Surrogate-model predictions

[ML-r2SCAN+rVV10] Ta0.62B0.24Si0.14O2.19 glass (remark: a learned potential made the glass): Young's modulus = 75 GPa
[ML-r2SCAN+rVV10] BaY6Te8 [Fm-3m]: shear modulus of elasticity = 31 GPa